## La₄BO₃ in Cmmm
ML-r2SCAN meta-GGA results
remark: probably metallic, and in good metals electrons carry most of the heat
κ_min: 0.85 W/(m·K)

## IrLa₄Sb in P2₁/m
ML-r2SCAN meta-GGA results
cohesion energy: 5.08 eV/atom

## Mn₄ScP₁₂ in Im-3
ML-r2SCAN meta-GGA results
ε2 at 1.5 eV excluding the intraband (Drude) term: 10.0

## PbRb₄Si₂S₆ in C2
ML-HSE06 hybrid DFT results
estimated direct gap Eg^dir: 3.43 eV

## C₂₀H₁₀Cl₂N₂S₂ in P-1
ML-r2SCAN+rVV10 shifted to the HSE06 gap results
refractive index n (λ → ∞): 2.07

## Sr₅Y₃O₁₄ in P6₃/m
ML-r2SCAN meta-GGA results
volume per atom: 15.1 Å3/atom

## GaAsP (93.75% P)/In₀.₅₆₂₅Al₀.₄₃₇₅As₀.₆₂₅P₀.₃₇₅ heterojunction, (110) orientation, at the in-plane lattice constant of InP
ML-HSE06+SOC results
estimated energy gap of GaAs₀.₀₆₂₅P₀.₉₃₇₅: 0.70 eV

## PdCd₂Ag₃O₆ in C2/m
ML-r2SCAN meta-GGA results
ε′(633 nm): 6.7